ML estimates (not first-principles results)

MgCd2Cl2F4 (Pa-3) by ML-r2SCAN → hole effective mass 4.0 m₀
junction between β-Ga₂O₃ and β-(Al₀.₆₂₅Ga₀.₃₇₅)₂O₃, strained to β-Al₀.₅Ga₁.₅O₃ (2̄01) by an ML model of a dielectric-dependent hybrid with spin–orbit coupling (remark: this method failed a lab check) → valence band offset of the first layer with respect to the second layer 0.30 eV
amorphous Sn₀.₆₄Te₀.₃₆O₂ by ML-r2SCAN+rVV10 (remark: a learned potential made the glass) → elastic modulus (E) 86 GPa
triclinic Mg₂B₂O₅, N incorporated on the O sublattice (N_O) by ML-HSE06 (remark: further charges may be stable) → acceptor level (-1/0) above E_v 2.63 eV
Ni₅Ga₃ on Ge(110) by ML-r2SCAN with HSE06 band edges (remark: this method failed a lab check) → n-type barrier height 0.52 eV
Mn8Fe12SnPb3 (P321) by ML-r2SCAN → heat of formation 0.16 eV atom⁻¹
Cs3Fe7Co21Ni2Se32 (I222) by ML-r2SCAN → hole effective mass 4.6 m₀
VIrRhPd (I4̄m2) by ML-r2SCAN → heat of formation -0.31 eV atom⁻¹
crystalline MoHfSn₂ on top of a-ZrO₂ by ML-r2SCAN (remark: a learned potential made the glass) → unrelaxed interfacial separation energy per unit area 1.88 J m⁻²
Ba2MnUO6 (Fm-3m) by ML-r2SCAN+U → estimated band gap 1.27 eV
Li₃Al₄V₃Se₁₂ (P1̄), (11̄0) surface, from the bulk band edges by ML-HSE06 → ionization potential 6.01 eV
largely disordered AlCd on top of a-HfO₂ by ML-r2SCAN (remark: a learned potential made the glass; this method failed a lab check) → EWF 3.50 eV
InBi on BeTe(110) by ML-r2SCAN → interfacial energy γ 0.35 J m⁻²
Cs₈Cd₄Si₃GeO₁₆ (Fdd2) by ML-r2SCAN (remark: without LO-TO splitting) → maximum zone-center phonon frequency (no LO-TO splitting) 950 cm^-1
junction between ZnSTe (Te content 81.25%) and GaPSb (Sb content 50%), strained to In₀.₆₈₇₅Ga₀.₃₁₂₅As (001) by ML-HSE06 with spin–orbit coupling (remark: this method failed a lab check) → valence band offset of the first layer with respect to the second layer -0.51 eV
Sc₃O₃(OH)Se (C2) by ML-G0W0 with spin-orbit coupling → estimated band gap 3.36 eV